Rough figures, taken from calculations and perturbed at random

zinc-blende ZnSe, Ar_int^0 by approximate r2SCAN → migration enthalpy (in all three dimensions) 0.89 eV
Cu2O (space group Pn-3m), interstitial W, q = +2, cuprite by approximate r2SCAN (remark: At the lowest form or the saddle a carrier is only weakly bound, and spreads over much of the supercell; The lowest form's or the saddle's largest moves, in the smaller cell and then in HSE06, add up to over 0.8 Å, so HSE06's value is less sure) → rate-limiting migration barrier (in all three dimensions) 1.22 eV
TiN (space group Fm-3m), Ga_Ti with a neighbouring V_Ti, rock-salt by approximate r2SCAN (remark: The lowest form has the vacancy as far from the guest as the definition allows, so they may repel, and be kept together only by the definition) → migration barrier (in all three dimensions) 3.61 eV
Y3Al5O12 (space group Ia-3d), C on interstitial sites in the -2 charge state, garnet by approximate r2SCAN → long-range migration barrier (in all three dimensions) 1.01 eV
WS2 (space group P63/mmc), Se migration by the vacancy mechanism, bulk 2H, on S's site, paired with a vacancy of S, charge 0 by approximate r2SCAN (remark: At the highest saddle the closed shell isn't the lowest electronic state; If the spin changes on the way, to 2 unpaired electrons, the barrier in r2SCAN could be as low as 3.18 eV; If the spin changes on the way, to 2 unpaired electrons, the barrier in HSE06 could be as low as 3.23 eV) → energy barrier for diffusion (excluding formation) (within the (0 0 1) plane) 3.28 eV
Ga2O3, mobile interstitial La [+3], β-phase by approximate r2SCAN (remark: r2SCAN's barrier changed by +0.32 eV from the smaller supercell to the larger, so it may not be converged in the cell's size; In r2SCAN a form with the displaced host atom further from the guest, or the host further rearranged, lies up to 0.8 eV below the lowest compact form; The r2SCAN search in 90 sites also met a path whose top is at only about 1.1 eV) → diffusion barrier (along [0 1 0]) 1.96 eV
CaF2 (space group Fm-3m), vacancy-mediated In_Ca (V_Ca partner) [-1], fluorite-type by approximate r2SCAN → rate-limiting migration barrier (in all three dimensions) 2.46 eV
InGaAs2 (space group P-4m2), Mo migration by the interstitial mechanism, ordered zinc-blende, charge +2, unpaired electrons: 2 by approximate r2SCAN (remark: The search reached its limit of time before it had tried every likely hop, so a lower path is likelier than usual; If the spin changes on the way, to 4 unpaired electrons, the barrier in r2SCAN could be as low as 0.62 eV; If the spin changes on the way, to 4 unpaired electrons, the barrier in HSE06 could be as low as 0.62 eV) → migration barrier (within the (0 0 1) plane) 0.73 eV
YOF (space group R-3m), +4 state of interstitial Sn, rhombohedral by approximate HSE06 (remark: The r2SCAN search in the smaller supercell gave a path whose top lies 0.7 eV above this path's highest saddle in that same cell; In r2SCAN a form with the displaced host atom further from the guest, or the host further rearranged, lies up to 0.1 eV below the lowest compact form; In r2SCAN the search met a form with two or more host atoms on other elements' sites, 3.7 eV under the path's top; The r2SCAN search in 96 sites also met a path whose top is at only about 2.3 eV; The lowest form's or the saddle's largest moves, in the smaller cell and then in HSE06, add up to over 0.8 Å, so HSE06's value is less sure) → activation energy for migration (within the (0 0 1) plane) 2.95 eV
diamond-cubic C, interstitial vanadium diffusion, net charge 0, unpaired electrons: 1 by approximate r2SCAN → three-dimensional migration energy 2.21 eV
SnO2, mobile interstitial Cu with charge +2, rutile, unpaired electrons: 1 by approximate r2SCAN → migration barrier (along [0 0 1]) 0.72 eV
GeO2 (space group P3121), +2 state of the interstitial Cu atom, α-quartz, unpaired electrons: 1 by approximate HSE06 → energy barrier for diffusion (excluding formation) (along [0 0 1]) 0.42 eV